Provenance: each value below was estimated by a machine-learned model emulating the named method, and none was calculated or measured. Some random noise has been added.

Estimated r²SCAN+rVV10 predicts the work of separation after relaxation for a layer of Pd(001) on a substrate of lithiophosphate-type Li<sub>3</sub>PO<sub>4</sub>(010) with 6.9e14 atoms/cm² of B sandwiched between them (remark: this method failed a lab check: a work of adhesion's change between two substrates) to be about 0.9 J/m^2.
In estimated r2SCAN, the interfacial work of separation (both surfaces relaxed, impurity retained by the one that binds it more strongly) associated with Nb(110) in contact with β-YF3-type YF<sub>3</sub>(010) across an interface containing S at an areal density of 3.6 nm^-2 (remark: not checked against measurements) is 0.5 J/m^2.
The estimated r2SCAN relaxed film-substrate work of separation for Ta-ended CuAl2-type Ta<sub>2</sub>B(001) covered first with an amount of B equivalent to 2/3 ML and then with Nb(110) (remark: not checked against measurements) is about 5.00 J/m^2.
For reference, the estimated r²SCAN+rVV10 separation energy per unit area (after relaxation, impurity kept on the side that minimizes the energy) for zircon-type HfSiO<sub>4</sub>(101) coated with Cu(111), with S impurities at 8.0e14 cm⁻² at the boundary (remark: this method failed a lab check: a work of adhesion's change between two substrates) is about 0.45 J/m^2.
For Rh(111) in contact with X1 oxyorthosilicate-type La<sub>2</sub>SiO<sub>5</sub>(100) across an interface containing 9.5e14 Cl atoms per square centimetre (remark: this method failed a lab check: a work of adhesion's change between two substrates), we find the estimated r²SCAN+rVV10 interfacial work of separation to be 0.89 J/m^2.
The estimated r2SCAN functional places the relaxed work of separation (impurity left on the energetically preferred surface) for the Mo(110)/Sr-ended orthorhombic perovskite-type SrHfO<sub>3</sub>(101) interface after the addition of F impurities at 4.5e14 cm⁻² (remark: not checked against measurements) at 0.7 J/m^2.
The estimated r²SCAN+rVV10 prediction for the work of separation (relaxed, with the impurity staying on whichever surface gives the lower energy) of Cd(0001) on Mo-ended cubic perovskite-type SrMoO<sub>3</sub>(001) with F at a dose of 2.1e14 cm^-2 where the two meet (remark: this method has passed no lab check, and failed one on pairs that react) is 0.8 J/m^2.
